| compound | theory | remark | result |
|---|---|---|---|
| largely disordered Tl3Mo on amorphous SiO2 | ML-r2SCAN | a learned potential made the glass; this method failed a lab check | Φ_m,eff 3.73 eV |
| YRh/SiGe(001) interface | ML-r2SCAN | - | interfacial energy -0.25 J m⁻² |
| InxAl1−xAs (x = 0.375)/In0.25Al0.75As0.1875Sb0.8125 heterojunction, (110) orientation, at the in-plane lattice constant of InP | ML-HSE06+SOC | this method failed a lab check | VBM of the first layer relative to the second layer -0.84 eV |
| Sn0.8Ta0.2O2.1/4H-SiC stack | ML-r2SCAN with hybrid band edges | a learned potential made the glass; this method failed a lab check | conduction band offset (CBO, the insulator minus the semiconductor) -1.39 eV |